Values estimated by a neural network for possibly hypothetical materials:

Calculations on K₅NaO₂S (space group P4/mmm) with ML-r2SCAN+rVV10 yield a hole effective mass of 3.23 m0. With ML-r2SCAN+rVV10, we obtain for K₁₄TiGe₁₆O₄ (space group Pmmn) a hole effective mass of 1.75 m0.